Values estimated by a neural network for real and hypothetical materials (not simulated directly)

With ML-r2SCAN+U, we obtain for CrBO4 (I41/a) a bulk modulus B of 176 GPa.

With ML-r2SCAN, we obtain for terbium nickel chromium germanide (TbNiCr<sub>4</sub>Ge<sub>2</sub>) (R-3m, no. 166) an electrical resistivity at 300 K of 68 micro-ohm cm.

Calculations on the KTa$_x$Sb$_{1-x}$O$_3$ (x = 0.5)–AgTaO$_3$ heterointerface, (001) orientation, at the in-plane lattice constant of SrSnO$_3$ with an ML model of a dielectric-dependent hybrid + spin-orbit coupling (remark: this method failed a lab check) yield a barrier height for holes going from KTa$_{0.5}$Sb$_{0.5}$O$_3$ to AgTaO$_3$ of -0.92 eV.

With ML-r2SCAN+rVV10, we obtain for ScSe3 (C2) an electron band mass of 0.42 mₑ.

With ML-DD-RSH-CAM, we obtain for a vanadium-on-S antisite defect in Cs$_4$S$_7$V$_2$ (C2/m) (remark: further charges may be stable) an acceptor level (0/1−) above E$_v$ of 2.40 eV.

With ML-RPBE, we obtain for the CoMnNd$_2$O$_6$(1 1 1) surface (P2$_1$/c) a RPBE-calculated hydrogen adsorption energy ΔE_H* of -1.22 eV.

Calculations on the Cs$_2$K$_2$Mg$_3$O$_5$(0 1 1) surface (P-1) with ML-r2SCAN yield an ionization potential (IP) of 2.32 eV.

With ML-r2SCAN, we obtain for C$_2$Fe$_2$MnW$_3$ (P3m1) a bulk modulus B of 234 GPa.

Calculations on the Al$_3$Mg$_2$Ni$_2$(2 0 -1) surface (C2/m) with an ML model of the study of adsorption in HSE06+D4 (starting from r2SCAN's structures) yield a CO adsorption energy (HSE06+D4) of -1.50 eV.

With ML-DD-r2SCANH with spin-orbit coupling, we obtain for As$_8$S$_3$ (R32) a predicted band gap E$_g$ of 2.20 eV.

With ML-HSE06 with spin-orbit coupling where it matters, over all directions, we obtain for BiS$_3$Sb (C2/m) an electron band mass of 0.34 mₑ.

Calculations on Be-site Mg ($\mathrm{Mg_{Be}}$) in BeO$_3$Zn$_2$ (Imm2) with ML-DD-RSH-CAM (remark: further charges may be stable) yield an acceptor level (0/1−) above E$_v$ of 5.27 eV.

With ML-HSE06 + spin-orbit coupling, we obtain for the Si$_{1-x}$Ge$_x$ (x = 0.9375)–Si$_{1-x}$Ge$_x$ (x = 0.78125) heterointerface, (001) orientation, at the in-plane lattice constant of Si$_{0.5}$Ge$_{0.5}$ (remark: this method failed a lab check) a barrier height for electrons going from Si$_{0.0625}$Ge$_{0.9375}$ to Si$_{0.21875}$Ge$_{0.78125}$ of -0.06 eV.

Calculations on CdZnTe$_2$(110) with a VNi$_2$Ga overlayer with ML-r2SCAN yield a γ$_{int}$ of 0.89 J/m2.

Calculations on the (310) surface of LiMoO3 (P4/mbm) with ML-r2SCAN yield a surface energy per unit area of 1.01 J/m2.

Calculations on the (010) surface of K2TiOS2 (C2/c) (from the bulk band edges) with ML-HSE06 yield an ionization potential (IP) of 4.68 eV.

Calculations on SnO$_2$(101) covered by ScAl$_3$(100) with ML-r2SCAN+rVV10 with HSE06 band edges (remark: this method failed a lab check) yield an electron injection barrier of -0.38 eV.

With ML-r2SCAN+rVV10 with HSE06 band edges, we obtain for CsS(011) on a Bi$_{12}$SiO$_{20}$(110) substrate a barrier height for holes going from CsS to Bi$_{12}$SiO$_{20}$ of 1.31 eV.

Calculations on YScP2Ru (Pmma) with ML-r2SCAN (remark: without LO-TO splitting) yield a highest Γ-point phonon frequency of 360 cm-1.

Calculations on monolayer BiOBr/HfTe$_2$ with ML-r2SCAN+rVV10 yield an ideal work of separation (unrelaxed) of 0.20 J/m2.

With ML-BEEF-vdW, we obtain for GeIr$_2$Li (Fm-3m) a predicted band gap E$_g$ of 0.00 eV.

Calculations on Sb-site Sn ($\mathrm{Sn_{Sb}}$) in SbZn (Pbca) with ML-DD-RSH-CAM (remark: further charges may be stable) yield an acceptor level (0/1−) above E$_v$ of 0.00 eV.

Calculations on the (01-15) surface of Mg4O (R-3m) with ML-r2SCAN yield a vacuum work function of 3.51 eV.

With ML-HSE06 + spin-orbit coupling, we obtain for the GaAs$_{1-x}$Sb$_x$ (x = 0.25)–Ge heterointerface, (001) orientation, at the in-plane lattice constant of InP (remark: this method failed a lab check) a barrier height for electrons going from GaAs$_{0.75}$Sb$_{0.25}$ to Ge of -0.10 eV.